IIRC the ML-estimated formation enthalpy per atom of Al$_3$Sn is around -0.01 eV/atom.

The room-temperature ML-estimated thermal conductivity λ of Zn$_{0.69}$Mg$_{0.31}$Se comes to 5.2 W/(m K).

The reference value for the ML-estimated volume per atom of Dy2Zr2O7 is 13.25 Å³/atom.

% FeMoNbTaV: ML-estimated Vickers hardness = 7.6 GPa

For Sr$_{0.132}$Be$_{0.0886}$Cd$_{0.277}$Pb$_{0.5023}$F$_2$ (Fm$\bar{3}$m): ML-estimated index n ≈ 1.71

# ML-estimated atomic volume of Ca21Zn4Bi18: 32 Å³

B$_3$Lu$_4$O$_{12}$Pr is associated with an ML-estimated bulk modulus of 180 GPa.

Right, the ML-estimated forbidden gap of CuRbSe$_3$Ti is 0.43 electron-volts.

I$_2$O$_7$ features an ML-estimated formation enthalpy of -0.07 eV per atom.

The ML-estimated enthalpy of formation of Br$_2$H$_8$MgO$_4$ equals -1.3 eV atom⁻¹.

The room-temperature ML-estimated bandgap of Cmce Cs2Cu0.9Mn0.1Cl2Br2 comes to 1.95 electronvolts.

Here, H$_{10}$K$_{11}$S$_3$ (P$\bar{1}$) has an ML-estimated atomic volume of 22 Å³ per atom.